Surrogate-model predictions for real and hypothetical materials.

CsTa2GaBrF17 [P21]
functional: ML-r2SCAN with spin–orbit coupling
valence-band spin-splitting coefficient α: 0.075 eV Å

triclinic C6H26F4O10S2 [No. 2]
functional: ML-r2SCAN with spin–orbit coupling
valence-band spin-splitting coefficient α: 0.000 eV Å

cubic K2InCu2ICl6 [No. 225]
functional: ML-r2SCAN with spin–orbit coupling
valence-band spin-splitting coefficient α: 0.000 eV Å

rhombohedral C12H18N4O [No. 146]
functional: ML-r2SCAN with spin–orbit coupling
valence-band spin-splitting coefficient α: 0.059 eV Å

Li4IrTcO6 [C2]
functional: ML-r2SCAN with spin–orbit coupling
valence-band spin-splitting coefficient α: 0.178 eV Å

tetragonal TmBiO4 [No. 88]
functional: ML-r2SCAN with spin–orbit coupling
valence-band spin-splitting coefficient α: 0.000 eV Å

CsNaMgTl4Ge4S12 [Imm2]
functional: ML-r2SCAN with spin–orbit coupling
valence-band spin-splitting coefficient α: 0.074 eV Å

Bi4SnS7 [P-3m1]
functional: ML-r2SCAN with spin–orbit coupling
valence-band spin-splitting coefficient α: 0.000 eV Å

tetragonal lutetium pyrogermanate [No. 96]
functional: ML-r2SCAN with spin–orbit coupling
valence-band spin-splitting coefficient α: 0.092 eV Å

triclinic ordered CuIn0.5Ga0.5SeS [No. 1]
functional: ML-r2SCAN with spin–orbit coupling
valence-band spin-splitting coefficient α: 0.171 eV Å

trigonal Sr6P3H2Cl [No. 164]
functional: ML-r2SCAN with spin–orbit coupling
valence-band spin-splitting coefficient α: 0.000 eV Å

monoclinic sodium metaborate [No. 14]
functional: ML-r2SCAN with spin–orbit coupling
valence-band spin-splitting coefficient α: 0.000 eV Å

CsRb2AcF6 [C2/m]
functional: ML-r2SCAN with spin–orbit coupling
valence-band spin-splitting coefficient α: 0.000 eV Å

LiC4N3 [P-1]
functional: ML-r2SCAN with spin–orbit coupling
valence-band spin-splitting coefficient α: 0.000 eV Å

ZnBeO2 [P-4m2]
functional: ML-r2SCAN with spin–orbit coupling
valence-band spin-splitting coefficient α: 0.057 eV Å

monoclinic AsTeO4Br [No. 8]
functional: ML-r2SCAN with spin–orbit coupling
valence-band spin-splitting coefficient α: 0.141 eV Å